Output of a DFT surrogate for real and hypothetical materials (not simulated directly).

Crystal	Symmetry	Case	Functional	Remark	Result
LaYAl2O6 (lanthanum yttrium aluminum oxide)	Pmn21	-	ML-HSE06	-	electronic permittivity 3.93
Lu3TaO7 (lutetium tantalum oxide)	Cmcm	-	ML-r2SCAN	without LO-TO splitting	highest zone-center phonon 888 cm-1
OsCo2Se4 (osmium cobalt selenide)	C2/m	-	ML-r2SCAN	-	plasma frequency 1.78 eV
TiGeSe4	P21	-	ML-r2SCAN+rVV10	-	hole mass 0.81 m_e
NiSi2(111) (fluorite type) covered by Re(0001)	-	-	ML-r2SCAN+rVV10	this method failed a lab check	work of separation 3.75 J/m²
Cs3BaEu4Mo8O32	F222	(133) face	ML-r2SCAN	-	surface energy 0.39 J/m2
In0.6875Ga0.3125As0.5P0.5/GaSb on GaSb(110)	-	-	ML-HSE06 with spin–orbit coupling	this method failed a lab check	electron barrier from the first layer into the second 0.88 eV
Ca8CuGa2 intermetallic	C2/m	(100) face	ML-r2SCAN+rVV10	-	surface energy 0.66 J/m2
amorphous HfO2–Al2O3–WO3 (59.8 mol% HfO2, 22 mol% Al2O3, 18.3 mol% WO3)	-	-	ML-r2SCAN with HSE06's shift	a learned potential made the glass; this method failed a lab check	predicted Tauc gap 4.25 eV
ThPtAl6	P4/mmm	-	ML-r2SCAN	-	bulk modulus 108 GPa
BiCrF4	I4122	-	ML-r2SCAN+U	-	predicted band gap 1.64 eV
FeIr intermetallic	Pm-3m	-	ML-r2SCAN	-	resistivity at 300 K 11.1 μΩ cm
AuSb9 (gold antimonide)	P21/m	(021) face	ML-r2SCAN	-	surface energy 0.28 J/m2
a-SiO2/(Sc,Tl)Ox/a-HfO2 (interlayer with Sc:Tl = 50:50 and 10.9×10¹⁴ cations cm⁻²)	-	-	ML-r2SCAN	a learned potential made the glass; this method failed a lab check; the HfO2 is largely crystalline	threshold shift -0.715 V
amorphous SiO2/HfO2 stack with an oxide layer whose cations are 75% samarium and 25% lanthanum	-	-	ML-r2SCAN	a learned potential made the glass; this method failed a lab check; the HfO2 is largely crystalline	threshold shift -0.537 V
Y32Cu7Sn24Ge (yttrium copper tin germanide)	P-421m	-	ML-r2SCAN	-	bulk modulus 68 GPa
Hf4AlC2Se	P-6m2	V_{Al}^{×} center, Al-rich conditions	ML-r2SCAN	-	formation energy 2.81 eV
Ga4TeSe3	P63mc	N on Se's site	ML-HSE06	further charges may be stable	transition level above valence band (0/-1) 0.11 eV
TlTe2 (thallium telluride)	Pnnm	-	ML-r2SCAN	-	resistivity at 300 K 76 μΩ cm
amorphous As58S4Se31Te7	-	-	an ML model of a learned potential	-	density 4.38 g/cm³
GaAs0.6875Sb0.3125/In0.1875Ga0.8125As0.75P0.25 heterostructure, (001) orientation, at the in-plane lattice constant of GaAs	-	-	ML-HSE06 with spin–orbit coupling	this method failed a lab check	hole barrier from the first layer into the second 0.53 eV
AlAs0.125P0.75Sb0.125/Al0.25Ga0.75As heterostructure, (110) orientation, at the in-plane lattice constant of GaAs	-	-	ML-HSE06 with spin–orbit coupling	this method failed a lab check	hole barrier from the first layer into the second -0.39 eV
CdZnTe2	I-42d	Al on Zn's site	ML-HSE06	further charges may be stable	transition level above valence band (+1/0) 1.90 eV
GaAs/GaAs0.75Sb0.25 on AlP(001)	-	-	ML-HSE06 with spin–orbit coupling	this method failed a lab check	hole barrier from the first layer into the second -0.43 eV
BiSmO3 (bismuth samarium oxide)	Cc	(11-1) face	ML-r2SCAN+U	-	surface energy 0.74 J/m2
Zn2AlO2N	Cmc21	Mg_{Al} center	ML-HSE06	further charges may be stable	transition level above valence band (0/-1) 1.13 eV
monolayer SnSe on VS2	-	-	ML-r2SCAN+rVV10	-	unrelaxed work of separation 0.42 J/m²
a-Al0.9Mg0.1O1.45/single-layer MoSe2 interface	-	-	ML-r2SCAN with hybrid band edges	a learned potential made the glass; this method failed a lab check	electron barrier 1.88 eV
InGaSb2(100) [zincblende (110)] with a Cu3TaSe4(100) overlayer	-	-	ML-r2SCAN+rVV10	this method failed a lab check	work of separation 0.53 J/m²
Zr	P63/mmc	Se as a dilute alloying solute	ML-r2SCAN	-	heat of solution from its element -1.16 eV
film of LaRu2 on InAlP2(001)	-	-	ML-r2SCAN with HSE06 band edges	this method failed a lab check	electron barrier 0.81 eV
BaCu2SbAs	P4/nmm	-	ML-r2SCAN	-	plasma frequency 4.39 eV